| crystal | functional | remark | valence band offset (first layer relative to the second layer) [eV] |
|---|---|---|---|
| NaTa$_{0.25}$Sb$_{0.75}$O$_3$/AgNbO$_3$ heterostructure, pseudomorphic on Sr$_{0.5}$Pb$_{0.5}$TiO$_3$(001) | an ML model of a dielectric-dependent hybrid + spin-orbit coupling | this method failed a lab check | -1.46 |
| La$_{0.5}$Y$_{0.5}$Ga$_{0.5}$Lu$_{0.5}$O$_3$/SrHfO$_3$ heterostructure, pseudomorphic on LaAl$_{0.5}$Sc$_{0.5}$O$_3$(001) | an ML model of a dielectric-dependent hybrid + spin-orbit coupling | this method failed a lab check | 0.69 |
| NaTa$_{0.5}$Sb$_{0.5}$O$_3$/SrZr$_{0.5}$Sn$_{0.5}$O$_3$ heterostructure, pseudomorphic on SrTiO$_3$(001) | an ML model of a dielectric-dependent hybrid + spin-orbit coupling | this method failed a lab check | -0.01 |
| β-Al$_{1.25}$In$_{0.5}$Ga$_{0.25}$O$_3$/β-Al$_{1.5}$In$_{0.25}$Ga$_{0.25}$O$_3$ heterostructure, pseudomorphic on β-Al$_{0.25}$In$_{0.25}$Ga$_{1.5}$O$_3$(010) | an ML model of a dielectric-dependent hybrid + spin-orbit coupling | this method failed a lab check | 0.04 |
| β-AlGaO3/β-Al0.75Ga1.25O3 on β-Al1.25In0.5Ga0.25O3(010) | an ML model of a dielectric-dependent hybrid + spin-orbit coupling | this method failed a lab check | -0.03 |
| β-LuInO3/β-Al1.5Ga0.5O3 on β-Al0.5Ga1.5O3(001) | an ML model of a dielectric-dependent hybrid + spin-orbit coupling | this method failed a lab check | 1.03 |
| BiAl0.75Lu0.25O3/SrZrO3 on Ca0.5Pb0.5Zr0.5Hf0.5O3(001) | an ML model of a dielectric-dependent hybrid + spin-orbit coupling | this method failed a lab check | 0.96 |
| β-Al$_{0.75}$In$_{0.25}$GaO$_3$/β-Al$_{0.5}$In$_{0.25}$Ga$_{1.25}$O$_3$ heterostructure, pseudomorphic on β-In$_{0.25}$Ga$_{1.75}$O$_3$(010) | an ML model of a dielectric-dependent hybrid + spin-orbit coupling | this method failed a lab check | -0.08 |
| SrSnO$_3$/Ba$_{0.5}$Sr$_{0.5}$Zr$_{0.25}$Sn$_{0.75}$O$_3$ heterostructure, pseudomorphic on AgTaO$_3$(001) | an ML model of a dielectric-dependent hybrid + spin-orbit coupling | this method failed a lab check | -0.08 |
| β-Ga$_2$O$_3$/β-AlIn$_{0.25}$Ga$_{0.75}$O$_3$ heterostructure, pseudomorphic on β-Al$_{0.5}$In$_{0.5}$GaO$_3$($\bar{2}$01) | an ML model of a dielectric-dependent hybrid + spin-orbit coupling | this method failed a lab check | 0.10 |
| SrHf0.75Ti0.25O3/Ba0.5Sr0.5Zr0.75Sn0.25O3 on PbZrO3(001) | an ML model of a dielectric-dependent hybrid + spin-orbit coupling | this method failed a lab check | 0.30 |
| PbTiO3/Sr0.5Pb0.5Hf0.75Sn0.25O3 on BaSn0.5Ge0.5O3(001) | an ML model of a dielectric-dependent hybrid + spin-orbit coupling | this method failed a lab check | 0.37 |
| Ba$_{0.5}$Pb$_{0.5}$TiO$_3$/Sr$_{0.5}$Pb$_{0.5}$SnO$_3$ heterostructure, pseudomorphic on SrHfO$_3$(001) | an ML model of a dielectric-dependent hybrid + spin-orbit coupling | this method failed a lab check | 0.37 |
| β-Ga2O3/β-Al1.25Ga0.75O3 on β-Ga2O3(001) | an ML model of a dielectric-dependent hybrid + spin-orbit coupling | this method failed a lab check | 0.19 |
| SrSn$_{0.25}$Ti$_{0.75}$O$_3$/SrZr$_{0.75}$Sn$_{0.25}$O$_3$ heterostructure, pseudomorphic on SrTiO$_3$(001) | an ML model of a dielectric-dependent hybrid + spin-orbit coupling | this method failed a lab check | 0.57 |
| PbSn$_{0.5}$Ti$_{0.5}$O$_3$/KNbO$_3$ heterostructure, pseudomorphic on PbZrO$_3$(001) | an ML model of a dielectric-dependent hybrid + spin-orbit coupling | this method failed a lab check | 0.39 |
| PbHf$_{0.25}$Sn$_{0.75}$O$_3$/CaZrO$_3$ heterostructure, pseudomorphic on BiSc$_{0.25}$In$_{0.75}$O$_3$(001) | an ML model of a dielectric-dependent hybrid + spin-orbit coupling | this method failed a lab check | 0.88 |
| Sr0.5Pb0.5HfO3/SrZrO3 on SrZr0.25Hf0.75O3(001) | an ML model of a dielectric-dependent hybrid + spin-orbit coupling | this method failed a lab check | 1.21 |
| β-Al$_{0.75}$In$_{0.25}$GaO$_3$/β-(Al$_{0.25}$Ga$_{0.75}$)$_2$O$_3$ heterostructure, pseudomorphic on β-Ga$_2$O$_3$(010) | an ML model of a dielectric-dependent hybrid + spin-orbit coupling | this method failed a lab check | -0.06 |
| PbTiO$_3$/BiScO$_3$ heterostructure, pseudomorphic on KNbO$_3$(001) | an ML model of a dielectric-dependent hybrid + spin-orbit coupling | this method failed a lab check | 0.21 |
| β-Al$_{0.75}$In$_{0.5}$Ga$_{0.75}$O$_3$/β-(In$_{0.25}$Ga$_{0.75}$)$_2$O$_3$ heterostructure, pseudomorphic on β-Ga$_2$O$_3$(010) | an ML model of a dielectric-dependent hybrid + spin-orbit coupling | this method failed a lab check | 0.01 |
| LaAl$_{0.5}$Sc$_{0.5}$O$_3$/NaTa$_{0.5}$Nb$_{0.5}$O$_3$ heterostructure, pseudomorphic on AgTaO$_3$(001) | an ML model of a dielectric-dependent hybrid + spin-orbit coupling | this method failed a lab check | 0.01 |
| β-In0.25Ga1.75O3/β-Al1.25In0.5Ga0.25O3 on β-Ga2O3(001) | an ML model of a dielectric-dependent hybrid + spin-orbit coupling | this method failed a lab check | 0.13 |
| K$_{0.5}$Ag$_{0.5}$Ta$_{0.5}$Nb$_{0.5}$O$_3$/Sr$_{0.5}$Ca$_{0.5}$TiO$_3$ heterostructure, pseudomorphic on Ba$_{0.5}$Sr$_{0.5}$TiO$_3$(001) | an ML model of a dielectric-dependent hybrid + spin-orbit coupling | this method failed a lab check | 0.11 |
| AgTaO3/SrSn0.5Ti0.5O3 on Ba0.5Pb0.5TiO3(001) | an ML model of a dielectric-dependent hybrid + spin-orbit coupling | this method failed a lab check | 0.85 |
| SrZr$_{0.25}$Ge$_{0.75}$O$_3$/AgTa$_{0.75}$Sb$_{0.25}$O$_3$ heterostructure, pseudomorphic on LaAl$_{0.5}$Sc$_{0.5}$O$_3$(001) | an ML model of a dielectric-dependent hybrid + spin-orbit coupling | this method failed a lab check | -0.46 |
| β-Al0.25In0.25Ga1.5O3/β-AlIn0.25Ga0.75O3 on β-AlIn0.5Ga0.5O3(010) | an ML model of a dielectric-dependent hybrid + spin-orbit coupling | this method failed a lab check | 0.10 |
| SrSn0.5Ti0.5O3/LaScO3 on NaNbO3(001) | an ML model of a dielectric-dependent hybrid + spin-orbit coupling | this method failed a lab check | -0.48 |
| β-Al$_{0.25}$In$_{0.5}$Ga$_{1.25}$O$_3$/β-Al$_{1.5}$In$_{0.25}$Ga$_{0.25}$O$_3$ heterostructure, pseudomorphic on β-Al$_{0.5}$Ga$_{1.5}$O$_3$($\bar{2}$01) | an ML model of a dielectric-dependent hybrid + spin-orbit coupling | this method failed a lab check | 0.60 |
| K$_{0.5}$Ag$_{0.5}$NbO$_3$/KTa$_{0.25}$Nb$_{0.75}$O$_3$ heterostructure, pseudomorphic on PbHf$_{0.75}$Sn$_{0.25}$O$_3$(001) | an ML model of a dielectric-dependent hybrid + spin-orbit coupling | this method failed a lab check | 0.23 |
| β-Al$_{0.75}$In$_{0.25}$GaO$_3$/β-(Al$_{0.375}$Ga$_{0.625}$)$_2$O$_3$ heterostructure, pseudomorphic on β-Al$_{0.5}$Ga$_{1.5}$O$_3$(001) | an ML model of a dielectric-dependent hybrid + spin-orbit coupling | this method failed a lab check | 0.05 |
| SrHf0.5Ti0.5O3/KNb0.5Sb0.5O3 on KTaO3(001) | an ML model of a dielectric-dependent hybrid + spin-orbit coupling | this method failed a lab check | 0.22 |